| crystal | symmetry | system | method | remark | result |
|---|---|---|---|---|---|
| HgCd2Te3 | P-62c, no. 190 | - | ML-DFT (r2SCAN) | - | electronic dielectric constant 9.2 |
| Zn3Be2S5 | P21 | (102) surface | ML-DFT (r2SCAN) | - | surface energy per unit area 0.51 J/m² |
| a-HfO2-ZrO2-Ta2O5-SiO2 (34.3 mol% ZrO2, 14.3 mol% Ta2O5 and 12.6 mol% SiO2, balance HfO2) | - | - | ML-r2SCAN+rVV10 | a learned potential made the glass | formation energy -3.42 eV per atom |
| MnBiNaTeS2 | Cmcm, no. 63 | - | ML-DFT (r2SCAN) | - | predicted bandgap 0.81 eV |
| Pm-3m CoAl(111) on R-3 CaSnF6(01-12) | - | - | ML-r2SCAN+rVV10 with HSE06 band edges | this method failed a lab check | electron Schottky barrier 1.02 eV |
| Mg3Tl8ZnO8 | Pccn | - | ML-hybrid DFT (HSE06) | - | predicted bandgap 1.46 eV |
| ω-Ti | - | single tungsten impurity atom | ML-DFT (r2SCAN) | - | enthalpy of solution from the pure element 0.72 eV |
| PdCoO2 on ZnTe(110) | - | - | ML-DFT (r2SCAN) | - | interfacial energy γ -1.16 J/m² |
| AlGeRuF10 | R-3, no. 148 | - | ML-PBEsol+U | without LO-TO splitting | highest phonon wavenumber at q = 0 (without LO–TO splitting) 703 1/cm |
| amorphous Hf78Lu15Zr7 oxide | - | - | ML-r2SCAN+rVV10 | a learned potential made the glass | density (d) 9.18 g/cm³ |
| BL MgAl2Se4 | - | - | ML-r2SCAN+rVV10 | this method failed a lab check | interlayer separation energy 0.234 J/m² |
| a-NbOxNy (N/(N+O) = 0.48) | - | - | ML-DFT (r2SCAN) | a learned potential made the glass | static dielectric constant 32.5 |